Estimated by a model fitted to DFT

crystal, method, remark, work per unit area to separate the interface into two free surfaces [J m-2]
D03 Fe3Al(110)/cubic YN(100) stack, ML-estimated r²SCAN+rVV10, this method failed a lab check: work of separation, 1.92